compound; space group; case; functional; remark; defect formation energy at mid-gap [eV]
tantalum oxide nitride (TaON); P21/c, #14; tantalum-site tungsten (W_Ta), in the growth that favours it most; ML-r2SCAN with HSE06 band edges; further charges may be stable; 0.40
Mg6Cd3Sb2As4; P3m1; O on As's site, in the growth that favours it most; ML-r2SCAN with HSE06 band edges; further charges may be stable; 2.09